tetragonal Fe15Al3Sn2 in P42/m
functional: ML-DFT (r2SCAN)
predicted band gap: 0.00 eV

triclinic Zr15GeO32 in P1, germanium self-interstitial, in the growth that favours it most
functional: ML-r²SCAN with HSE06 band edges
remark: further charges may be stable
formation energy with Fermi level in mid gap: 2.92 eV

amorphous 86MgO–14HfO2 (mol%)
functional: ML-r²SCAN+rVV10
remark: a learned potential made the glass
density: 4.29 g/cm³

hexagonal VAg3 in P63/mmc, Ag and V on each other's sites, charge: 0
functional: ML-DFT (r2SCAN)
energy to exchange two nearby atoms: 0.23 eV